These calculated values have been blurred a little, so none is exact.

When migration of the Te_Si–Va_Si pair in 3C-SiC (F4̄3m, q=+1, unpaired electrons: 1) is treated with approximate r2SCAN, the energy of the highest saddle point for an impurity jump is 4.64 eV.
For migration of the F_O–Va_O pair in rutile TiO₂ (P4₂/mnm, q=+3) (remark: The guest and the vacancy have formal charges of one sign, so they may repel, and be kept together only by the definition), approximate r2SCAN gives the energy of the highest saddle point for an impurity jump as 0.54 eV.
Q: What is the approximate HSE06 energy of the highest saddle point for an impurity jump for migration of the F_O–Va_O pair in θ-Al₂O₃ (C2/m, q=+1) (remark: At the highest saddle the closed shell isn't the lowest electronic state)? A: about 3.59 eV.
In approximate r2SCAN, the energy of the highest saddle point for an impurity jump associated with migration of the W_Pt–Va_Pt pair in Pt is about 3.00 eV.
Note that the approximate HSE06 energy of the highest saddle point for an impurity jump for migration of the B_C–Va_C pair in diamond-cubic C (Fd3̄m, q=-1, unpaired electrons: 2) is about 1.25 eV.
Using approximate HSE06, we find that the energy of the highest saddle point for an impurity jump for migration of the La_Hf–Va_Hf pair in monoclinic HfO₂ (P2₁/c, q=-5) is 3.20 eV.
In approximate HSE06, the energy of the highest saddle point for an impurity jump associated with migration of the Y_In–Va_In pair in InP (q=-3) is about 0.23 eV.
What does approximate r2SCAN give for the energy of the highest saddle point for an impurity jump of migration of the Ca_La–Va_La pair in hexagonal La₂O₃ (P3̄m1, q=-4) (remark: The guest and the vacancy have formal charges of one sign, so they may repel, and be kept together only by the definition)? 1.98 eV.
Entry for migration of the Sc_Y–Va_Y pair in rhombohedral YOF (R3̄m, q=-3): approximate HSE06 energy of the highest saddle point for an impurity jump = 2.6 eV.
Our approximate r2SCAN estimate of the energy of the highest saddle point for an impurity jump for migration of the Mg_Ti–Va_Ti pair in C54 TiSi₂ (Fddd) (remark: 2 of the search's elastic bands or relaxations gave no result, which could hide a lower path) is about 2.48 eV.
